Estimated by a model fitted to DFT

1. Fm-3m Rh2P(111) on I4/mcm TlInTe2(110): ML-r2SCAN+rVV10 (remark: this method failed a lab check: work of separation) work of separation (WoS) 1.5 J/m^2
2. P63/mmc NiSb(10-10) on F-43m ZnS(110): ML-r2SCAN+rVV10 (remark: this method failed a lab check: work of separation) work of separation (WoS) 0.4 J/m^2